{"compound": "La5ScMg6", "space_group": "#65", "system": "(201) surface plane", "method": "ML-RPBE", "adsorption energy of O by RPBE [eV]": -2.97}
{"compound": "Tb2N3Ga", "space_group": "#194", "system": "(10-13) surface plane", "method": "ML-r2SCAN meta-GGA", "adsorption energy of O by r2SCAN [eV]": -0.56}
{"compound": "TmSr2Co9", "space_group": "#166", "system": "(0001) surface plane", "method": "ML-RPBE", "adsorption energy of CH3 by RPBE [eV]": 0.51}
{"compound": "germanium disulphide", "space_group": "#43", "system": "(110) surface plane", "method": "an ML model of the study of adsorption in HSE06+D4 (starting from r²SCAN's structures)", "adsorption energy of O by HSE06+D4 [eV]": 1.54}
{"compound": "Zr2Ta3Mo5C5", "space_group": "I-42d", "system": "(100) surface", "method": "an ML model of the study of adsorption in HSE06 (starting from r²SCAN+rVV10's structures)", "adsorption energy of O by HSE06 [eV]": -2.43}
{"compound": "Ge3F5", "space_group": "#65", "system": "(221) surface plane", "method": "an ML model of the study of adsorption in HSE06 (starting from r²SCAN's structures)", "adsorption energy of O by HSE06 [eV]": 1.60}
{"compound": "Sc5Ge4", "space_group": "#64", "system": "(001) surface plane", "method": "an ML model of the study of adsorption in HSE06+D4 (starting from r²SCAN's structures)", "adsorption energy of O by HSE06+D4 [eV]": -2.72}
{"compound": "Cu2ScCa", "space_group": "#31", "system": "(100) surface plane", "method": "ML-RPBE", "adsorption energy of H by RPBE [eV]": -0.65}
{"compound": "CaAl2P2", "space_group": "#194", "system": "(10-10) surface plane", "method": "ML-r2SCAN meta-GGA", "adsorption energy of H by r2SCAN [eV]": -0.41}
{"compound": "HoNiGa2", "space_group": "#63", "system": "(110) surface plane", "method": "an ML model of the study of adsorption in HSE06+D4 (starting from r²SCAN+rVV10's structures)", "adsorption energy of O by HSE06+D4 [eV]": -1.79}
{"compound": "Nb3Ni4Ge4", "space_group": "Immm", "system": "(105) surface", "method": "ML-BEEF-vdW, on RPBE's structures", "adsorption energy of N by BEEF-vdW [eV]": -1.05}
{"compound": "ScNiPt2", "space_group": "#38", "system": "(102) surface plane", "method": "an ML model of the study of adsorption in HSE06 (starting from r²SCAN's structures)", "adsorption energy of CH3 by HSE06 [eV]": 0.14}
{"compound": "SbGaO3", "space_group": "Pnma", "system": "(121) surface", "method": "an ML model of the study of adsorption in HSE06 (starting from r²SCAN's structures)", "adsorption energy of H by HSE06 [eV]": 0.48}
{"compound": "Ti3Ni4Ga2", "space_group": "#164", "system": "(11-20) surface plane", "method": "an ML model of the study of adsorption in HSE06+D4 (starting from r²SCAN's structures)", "adsorption energy of O by HSE06+D4 [eV]": -2.70}
{"compound": "SrZr2CN2", "space_group": "#164", "system": "(0001) surface plane", "method": "ML-RPBE", "adsorption energy of N by RPBE [eV]": 0.66}
{"compound": "Y3Zn4Si4", "space_group": "#71", "system": "(012) surface plane", "method": "an ML model of the study of adsorption in HSE06 (starting from r²SCAN's structures)", "adsorption energy of S by HSE06 [eV]": -2.02}
{"compound": "Nb5Ge3B", "space_group": "#62", "system": "(201) surface plane", "method": "ML-RPBE", "adsorption energy of N by RPBE [eV]": -1.31}
{"compound": "zinc metal", "space_group": "#194", "system": "(10-11) surface plane", "method": "an ML model of the study of adsorption in HSE06 (starting from r²SCAN's structures)", "adsorption energy of H by HSE06 [eV]": 0.40}
{"compound": "Fe2ReOs", "space_group": "#225", "system": "(111) surface plane", "method": "an ML model of the study of adsorption in HSE06+D4 (starting from r²SCAN's structures)", "adsorption energy of H by HSE06+D4 [eV]": -0.92}
{"compound": "Cu2SnP", "space_group": "#59", "system": "(110) surface plane", "method": "ML-RPBE", "adsorption energy of N by RPBE [eV]": 0.99}
{"compound": "CaSc6Cu3Sb3", "space_group": "P-6m2", "system": "(11-22) surface", "method": "ML-RPBE", "adsorption energy of N by RPBE [eV]": -2.21}
{"compound": "Cd2SnSiP4", "space_group": "#82", "system": "(100) surface plane", "method": "ML-RPBE", "adsorption energy of H by RPBE [eV]": -0.12}
{"compound": "Mn7B3S6", "space_group": "#156", "system": "(0001) surface plane", "method": "ML-RPBE", "adsorption energy of OOH by RPBE [eV]": 4.56}
{"compound": "Al2SbAs", "space_group": "#122", "system": "(102) surface plane", "method": "an ML model of the study of adsorption in HSE06+D4 (starting from r²SCAN's structures)", "adsorption energy of S by HSE06+D4 [eV]": -0.50}